Machine-learned estimates follow: all values approximate what the named method would give, and none is a calculation or measurement. Some random noise has been added.

In the case of the Bi (0001)-on-B-terminated HfB2 (0001) (aluminium diboride type) interface carrying O impurities at 7.2e14 cm⁻² (remark: this method has passed no lab check, and failed one on pairs that react), the relaxed work of adhesion from ML-predicted r2SCAN+rVV10 is 0.99 J/m^2.
The predicted Eb for neutral pair from neutral constituents (positive = bound) for Br on Ge's site next to Sb on Si's site in zinc-blende SiGe (F-43m, an ordered alloy), using ML-predicted DFT-HSE06, is about 1.7 eV.
In the case of Li substituting for Te next to the Bi-on-Mo substitution in single-layer MoTe2, the pairing energy (isolated neutral defects minus neutral pair, positive if bound) from ML-predicted DFT-HSE06 is 1.4 eV.
As for Sc on Ca's site next to interstitial Pd in CaF2 (Fm-3m), the E<sub>b</sub> (neutral pair from neutral constituents, energy released on pairing) with ML-predicted DFT-HSE06 comes out at about 0.9 eV.
In the ML-predicted DFT-r2SCAN description of the Mo3Ge/Si (110) heterointerface hosting a single N atom replacing Si (remark: an idealized interface), the dopant segregation energy (positive if the dopant prefers the semiconductor interior to every interface site) is about -1.94 eV.
As for a defect pair of a substitutional P impurity at the O site and a substitutional Co impurity at the Sc site in C-type scandium oxide, the association energy for neutral defects (positive means attraction) with ML-predicted DFT-HSE06 comes out at 1.51 eV.
The value we adopt for the ML-predicted DFT-HSE06 binding energy of the complex for neutral defects (energy cost of separating the pair) of a Cr–Au defect pair (Cr$_{Ge}$–Au$_{i}$) in zinc-blende Si$_{0.5}$Ge$_{0.5}$ (No. 216, alloy in an ordered configuration) is 1.90 eV.
